Estimated by a model fitted to DFT

ML-predicted HSE06 hybrid DFT run on corundum (Al₂O₃), La–Be complex (La_{Al}–Beᵢ) (remark: shallow levels aren't counted) finished: charge-state transition level (1-/2-) referenced to the VBM = 8.1 eV
ML-HSE06 hybrid DFT run on alpha-quartz SiO₂, Mg–Na complex (Mg_{Si}–Naᵢ) (remark: shallow levels aren't counted) finished: charge-state transition level (1+/0) referenced to the VBM = 1.46 eV
ML-predicted HSE06 hybrid DFT run on monoclinic ordered Hf₀.₅Zr₀.₅O₂ [Pc], Lu–Mg complex (LuHf–MgHf), chemically ordered alloy (remark: shallow levels aren't counted) finished: charge-state transition level (1-/3-) referenced to the VBM = 1.54 eV
ML-estimated HSE06 hybrid DFT run on monoclinic HfO₂, vacancy–Cu complex (V_{O}–Cuᵢ) (remark: shallow levels aren't counted) finished: charge-state transition level (0/1-) referenced to the VBM = 4.93 eV
surrogate HSE06 hybrid DFT run on Si, Cl–Cu complex (Clᵢ–Cuᵢ) (remark: shallow levels aren't counted) finished: charge-state transition level (2+/1+) referenced to the VBM = 0.47 eV
estimated HSE06 hybrid DFT run on 4H-SiC [P6₃mc], S–Li complex (S_{C}–Liᵢ) (remark: shallow levels aren't counted) finished: charge-state transition level (3+/1+) referenced to the VBM = 1.7 eV
ML-predicted HSE06 hybrid DFT run on alpha-CaF₂, Zr–vacancy complex (ZrCa–VF) (remark: shallow levels aren't counted) finished: charge-state transition level (0/1-) referenced to the VBM = 8.63 eV
estimated HSE06 hybrid DFT run on monoclinic ZrO₂, F–N complex (Fᵢ–Nᵢ) (remark: shallow levels aren't counted) finished: charge-state transition level (3+/2+) referenced to the VBM = 0.53 eV
estimated HSE06 hybrid DFT run on monoclinic InGaZnO₄ [P2/m], Si–Sr complex (SiIn–SrZn), chemically ordered alloy (remark: shallow levels aren't counted) finished: charge-state transition level (2+/1+) referenced to the VBM = 0.13 eV
ML-predicted HSE06 hybrid DFT run on InP, vacancy–Cu complex (V_{P}–Cuᵢ) (remark: shallow levels aren't counted) finished: charge-state transition level (2+/0) referenced to the VBM = 0.8 eV
estimated HSE06 hybrid DFT run on beta-Ga₂O₃ [C2/m], Ag–vacancy complex (AgGa–VO) (remark: shallow levels aren't counted) finished: charge-state transition level (0/2-) referenced to the VBM = 3.55 eV
ML-predicted HSE06 hybrid DFT run on AlN, Ga–P complex (GaAl–PAl) (remark: shallow levels aren't counted) finished: charge-state transition level (0/2-) referenced to the VBM = 4.93 eV